* Ag6TaVS8 (P-4m2, #115), at 300 K: ML-r2SCAN percent of heat-carrying phonon scattering due to four-phonon processes 42
* AgSi2P3 (Cmc21, #36), at 300 K: ML-r²SCAN+rVV10 percent of heat-carrying phonon scattering due to four-phonon processes 15
* Ti16Sn15TeC4O42 (P21/c, #14), at 300 K: ML-r²SCAN+U percent of heat-carrying phonon scattering due to four-phonon processes 8
* BaAl4Si3O13 (P63, #173), at 300 K: ML-r2SCAN percent of heat-carrying phonon scattering due to four-phonon processes 8
* Ca2Al2SbAsO2 (P63mc, #186), at 300 K: ML-r2SCAN percent of heat-carrying phonon scattering due to four-phonon processes 9
* RbPSeS2 (Immm, #71), at 300 K: ML-r²SCAN+rVV10 percent of heat-carrying phonon scattering due to four-phonon processes 22
* NiTlTaS6 (P42nm, #102), at 300 K: ML-r²SCAN+U percent of heat-carrying phonon scattering due to four-phonon processes 15
* rhodium(III) sulfate (Rh2(SO4)3) (R-3, #148), at 300 K: ML-r2SCAN percent of heat-carrying phonon scattering due to four-phonon processes 40